Crystal & System & Functional & Remark & Result \\
\hline
In0.125Ga0.875As/In0.1875Ga0.8125As on GaAs(001) & - & ML-HSE06 with spin–orbit coupling & this method failed a lab check & valence band discontinuity ΔE_v (positive if higher in In0.125Ga0.875As) -0.02 eV \\
melilite Sr2CoSi2O7 & Co–Si antisite pair, charge: 0 & ML-r2SCAN+U & - & swap energy ΔE_swap for two nearby atoms 2.28 eV \\